Surrogate-model predictions

With ML-estimated r²SCAN+rVV10, we obtain for a Fm-3m Ag(111)/Pm-3m Sr3SnO(100) stack a W_sep of 1.52 J/m². Calculations on an I4/mcm Fe2B(211)/Fm-3m TiC(100) stack with ML-estimated r²SCAN+rVV10 yield a W_sep of 3.14 J/m². With ML-estimated r²SCAN+rVV10, we obtain for the Co(0001)/W5Si3-type W5Si3(101) interface (remark: this method has passed no lab check, and failed one on pairs that react) a W_sep of 4.29 J/m². Calculations on a Pm-3m TiTc(100)/Fm-3m Pt(100) stack with ML-estimated r²SCAN+rVV10 yield a W_sep of 5.45 J/m². With ML-estimated r²SCAN+rVV10, we obtain for I4/mmm Sr2TiO4(001) on P21/m Bi2In4S9(001) a W_sep of 0.85 J/m². With ML-estimated r²SCAN+rVV10, we obtain for an I-42d ZnGeAs2(110)/P4_2/mnm ZnF2(100) stack a W_sep of 0.47 J/m². With ML-estimated r²SCAN+rVV10, we obtain for P4/mbm RbAlF4(100) on R-3m LiRhO2(0001) a W_sep of 0.79 J/m². With ML-estimated r²SCAN+rVV10, we obtain for a F-43m BN(110)/Fm-3m CsF(100) stack a W_sep of 0.36 J/m². Calculations on a Fm-3m PtSn2(110)/Pa-3 PdSb2(110) stack with ML-estimated r²SCAN+rVV10 yield a W_sep of 1.63 J/m². With ML-estimated r²SCAN+rVV10, we obtain for a Pm-3m LaPb3(111)/Fm-3m Mg2Si(111) stack (remark: this method failed a lab check: work of separation) a W_sep of 0.84 J/m². Calculations on a Cmcm NiB(010)/Fm-3m ZrN(100) stack with ML-estimated r²SCAN+rVV10 yield a W_sep of 2.37 J/m². With ML-estimated r²SCAN+rVV10, we obtain for a P-31m Ta2N(10-10)/P6_3/mmc MoS2(0001) stack (remark: this method failed a lab check: work of separation) a W_sep of 1.37 J/m². With ML-estimated r²SCAN+rVV10, we obtain for the Pd(111)/lithiophosphate-type Li3PO4(010) interface (remark: this method failed a lab check: a work of adhesion's change between two substrates) a W_sep of 0.75 J/m². Calculations on a P-4m2 AlGaAs2(001) [zincblende (100)]/Cmc2_1 SrBi2Ta2O9(100) stack with ML-estimated r²SCAN+rVV10 yield a W_sep of 1.36 J/m². With ML-estimated r²SCAN+rVV10, we obtain for a Cmc2_1 BaZnF4(110)/Pnma LaGaO3(100) stack a W_sep of 1.46 J/m². With ML-estimated r²SCAN+rVV10, we obtain for P4/mmm TaRu(101) on P63/mmc Ta2GaC(0001) a W_sep of 5.18 J/m². With ML-estimated r²SCAN+rVV10, we obtain for the W(110)/TiAl-terminated antiperovskite-type Ti3AlC(111) interface (remark: this method has passed no lab check, and failed one on pairs that react) a W_sep of 5.55 J/m². With ML-estimated r²SCAN+rVV10, we obtain for a Fm-3m Mg2Si(111)/P6_3mc InN(0001)B stack a W_sep of 1.93 J/m². Calculations on a Pm-3m TiRe(100)/Pm-3n Nb3Pt(110) stack with ML-estimated r²SCAN+rVV10 yield a W_sep of 5.55 J/m². Calculations on a P-3m1 HfTe2(0001)/Pm-3m CoAl(110) stack with ML-estimated r²SCAN+rVV10 yield a W_sep of 0.89 J/m². Calculations on Fm-3m CoSi2(111) on Fm-3m Cs2PbCl6(111) with ML-estimated r²SCAN+rVV10 (remark: this method failed a lab check: work of separation) yield a W_sep of 1.12 J/m². Calculations on Fm-3m LaSb(100) on Pbca ZnAs(100) with ML-estimated r²SCAN+rVV10 (remark: this method failed a lab check: work of separation) yield a W_sep of 0.71 J/m². With ML-estimated r²SCAN+rVV10, we obtain for an I4/mcm Mo5Si3(101)/F-43m GaSb(110) stack (remark: this method failed a lab check: work of separation) a W_sep of 2.17 J/m². Calculations on a Fd-3m Fe3O4(100)/I4/mcm TlInSe2(211) stack with ML-estimated r²SCAN+rVV10 (remark: this method failed a lab check: work of separation) yield a W_sep of 0.63 J/m².